Estimated by a model fitted to DFT

monoclinic HfO₂ [No. 14], (V_Hf + Cd_Hf) complex by ML-hybrid DFT (HSE06) => Eb ((Cd_Hf-V_Hf)′ from Cd_Hf′ + V_Hf×, positive = bound) 0.97 eV
rutile TiO₂, (Nb_Ti + As_Ti) complex by ML-predicted hybrid DFT (HSE06) => Eb ((As_Ti-Nb_Ti)× from As_Ti′ + Nb_Ti•, positive = bound) 0.11 eV
monoclinic ZrO₂, (K_Zr + Ge_Zr) complex by surrogate hybrid DFT (HSE06) => Eb ((Ge_Zr-K_Zr)′ from Ge_Zr× + K_Zr′, positive = bound) 1.4 eV
alpha-quartz SiO₂, (Kᵢ + Fᵢ) complex by estimated hybrid DFT (HSE06) => Eb (n-type limit, EF = Ec, positive = bound) -0.13 eV
2H-AlN, (Na_Al + K_Al) complex by ML-hybrid DFT (HSE06) => Eb (n-type limit, EF = Ec, positive = bound) -1.42 eV
monoclinic ordered Hf₀.₅Zr₀.₅O₂ [No. 7], (Ti_Hf + Ta_Hf) complex, an ordered alloy by estimated hybrid DFT (HSE06) => Eb ((Ta_Hf-Ti_Hf)× from Ta_Hf• + Ti_Hf′, positive = bound) 0.28 eV
wurtzite GaN, (Zr_Ga + W_Ga) complex by estimated hybrid DFT (HSE06) => Eb (EF = Ev + Eg/2, positive = bound) -0.5 eV
cubic diamond (C), (Liᵢ + Na_C) complex by ML-predicted hybrid DFT (HSE06) => Eb ((Na_C-Liᵢ)• from Na_C× + Liᵢ•, positive = bound) 3.08 eV
wurtzite ZnO, (Niᵢ + Te_O) complex by ML-predicted hybrid DFT (HSE06) => Eb ((Te_O-Niᵢ)• from Te_O× + Niᵢ•, positive = bound) 0.29 eV
zinc-blende InP [No. 216], (Cᵢ + Se_P) complex by ML-predicted hybrid DFT (HSE06) => Eb (p-type limit, EF = Ev, positive = bound) -0.73 eV
InGaZnO4 [P2/m], F on O's site next to Na on Zn's site, an ordered alloy by ML-predicted hybrid DFT (HSE06) => Eb ((F_O-Na_Zn)• from F_O• + Na_Zn×, positive = bound) 0.44 eV
Si-I, (Sb_Si + Ag_Si) complex by ML-estimated hybrid DFT (HSE06) => Eb ((Ag_Si-Sb_Si)× from Ag_Si′ + Sb_Si•, positive = bound) 0.76 eV